Neural-network predictions for real and hypothetical materials (not first-principles results)

ML-HSE06 run on Li5InS4 (Cmme) finished: optical dielectric constant = 4.00